At the ML-DFT (r2SCAN) level, the (001) surface plane of orthorhombic V5Fe6Ni [No. 71] shows a surface energy of 2.52 J/m2.

At the ML-DFT (r2SCAN) level, the (102) surface plane of tetragonal Nb3Al [No. 123] shows a surface energy of 2.23 J/m2.